ML-r2SCAN gives Nb83Ti6B11 glass (remark: a learned potential made the glass) a density of 7.80 g/cm³.